{"formula": "MnTi2Se5", "sg": "Pnma", "xc": "ML-HSE06", "lead of parallel spins over the best other order [meV per magnetic atom]": -7}
{"formula": "C10H11N3O", "sg": "Cc", "case": "La on C's site, in the growth that favours it most", "xc": "ML-r²SCAN with HSE06 band edges", "remark": "further charges may be stable", "formation energy with Fermi level at valence band top (charge 0) [eV]": 4.98}